Machine-learning estimates, not calculations

## La(001) on ZrO2-ended BaZrO3(001) (cubic perovskite structure)
estimated r2SCAN+rVV10 results
remark: this method failed a lab check: a work of adhesion's change between two substrates
ideal work of separation: 1.67 J m-2

## Fm-3m Co(111) on P6/mmm YCu5(11-21)
estimated r2SCAN+rVV10 results
ideal work of separation: 3.38 J m-2

## Fm-3m Co(111) on F-43m ZnS(111)A
estimated r2SCAN+rVV10 results
remark: this method failed a lab check: work of separation
ideal work of separation: 1.54 J m-2

## tetragonal CoPt(101) on top of cubic RbCaF3(110)
estimated r2SCAN+rVV10 results
remark: this method failed a lab check: work of separation
ideal work of separation: 0.68 J m-2

## Fm-3m Rh(111) on P63mc CdS(0001)B
estimated r2SCAN+rVV10 results
remark: this method failed a lab check: work of separation
ideal work of separation: 2.53 J m-2

## hexagonal Y5Ge3(10-10) on top of orthorhombic NbB(010)
estimated r2SCAN+rVV10 results
ideal work of separation: 3.28 J m-2

## Fm-3m ScSe(100) on R32 Ni3Se2(10-11)
estimated r2SCAN+rVV10 results
ideal work of separation: 1.3 J m-2

## Pm-3m CuAu3(100) on P63/mmc Lu(10-10)
estimated r2SCAN+rVV10 results
ideal work of separation: 3.87 J m-2

## tetragonal FePt(001) on top of hexagonal Hf(10-10)
estimated r2SCAN+rVV10 results
ideal work of separation: 5.25 J m-2

## tetragonal InBi(001) on top of TiSi2(010) (Cmcm)
estimated r2SCAN+rVV10 results
ideal work of separation: 1.28 J m-2

## P4/mmm MnPt(101) on Fm-3m NiO(100)
estimated r2SCAN+rVV10 results
remark: this method failed a lab check: work of separation
ideal work of separation: 1.62 J m-2

## Fm-3m Co2FeSi(111) on R-3m NaInSe2(11-20)
estimated r2SCAN+rVV10 results
remark: this method failed a lab check: work of separation
ideal work of separation: 1.77 J m-2

## ε-Cu15Si4(100) on top of rock-salt KI(100)
estimated r2SCAN+rVV10 results
remark: this method failed a lab check: work of separation
ideal work of separation: 0.52 J m-2

## Pm-3m ScRh3(111) on Fm-3m DyH2(111)
estimated r2SCAN+rVV10 results
ideal work of separation: 2.64 J m-2

## hexagonal Nb2GaC(0001) on top of trirutile MgSb2O6(101)
estimated r2SCAN+rVV10 results
remark: this method failed a lab check: work of separation
ideal work of separation: 4.17 J m-2

## tetragonal LaOF(001) on top of cubic RuS2(100)
estimated r2SCAN+rVV10 results
ideal work of separation: 1.28 J m-2

## Cu3Au(111) on MoO2(100) (tugarinovite structure)
estimated r2SCAN+rVV10 results
remark: this method has passed no lab check, and failed one on pairs that react
ideal work of separation: 1.65 J m-2

## CuZn(110)/LaAlO3(11−20) interface
estimated r2SCAN+rVV10 results
remark: this method failed a lab check: a work of adhesion's change between two substrates
ideal work of separation: 1.1 J m-2

## cubic La(110) on top of β-W(100)
estimated r2SCAN+rVV10 results
ideal work of separation: 3.69 J m-2

## orthorhombic CaTi2O4(001) on top of hexagonal NiAs(10-10)
estimated r2SCAN+rVV10 results
ideal work of separation: 1.81 J m-2

## cubic TiRu(110) on top of tetragonal MoO2(100)
estimated r2SCAN+rVV10 results
ideal work of separation: 3.22 J m-2

## L12 VIr3(100) on top of tetragonal Cu2ZnSiTe4(001)
estimated r2SCAN+rVV10 results
remark: this method failed a lab check: work of separation
ideal work of separation: 2.66 J m-2

## tetragonal LuVO4(100) on top of hexagonal SrIn2P2(0001)
estimated r2SCAN+rVV10 results
ideal work of separation: 0.9 J m-2

## Fm-3m Ir(100) on Fm-3m Ag(111)
estimated r2SCAN+rVV10 results
ideal work of separation: 3.43 J m-2

## cubic Nb3Sn(110) on top of fcc Pd(100)
estimated r2SCAN+rVV10 results
ideal work of separation: 5.12 J m-2

## hexagonal Ti2AlC(0001) on top of rhombohedral In6WO12(0001)
estimated r2SCAN+rVV10 results
remark: this method failed a lab check: work of separation
ideal work of separation: 4.12 J m-2

## SiC(111)B (F-43m) on top of trigonal CaI2(0001)
estimated r2SCAN+rVV10 results
ideal work of separation: 0.31 J m-2

## tetragonal InBi(001) on top of cubic Rb2SnCl6(100)
estimated r2SCAN+rVV10 results
remark: this method failed a lab check: work of separation
ideal work of separation: 0.18 J m-2

## hexagonal Tc(0001) on top of orthorhombic ZrTe5(010)
estimated r2SCAN+rVV10 results
ideal work of separation: 1.42 J m-2

## hexagonal Cr2AlC(0001) on top of Chevrel-phase Mo3Te4(11-20)
estimated r2SCAN+rVV10 results
ideal work of separation: 2.29 J m-2

## Fm-3m CaF2(110) on P-4m2 InGaSb2(100) [zincblende (110)]
estimated r2SCAN+rVV10 results
ideal work of separation: 0.3 J m-2

## FeB-type ZrGe(010) on top of bcc K(100)
estimated r2SCAN+rVV10 results
ideal work of separation: 0.88 J m-2